Estimates for ideal, clean interfaces

ML-estimated r2SCAN+rVV10 gives C2/m NbSb2(10-1) on Cmcm Al2TiO5(010) (remark: this method failed a lab check: work of separation) a work of separation per unit area of 0.62 J/m2.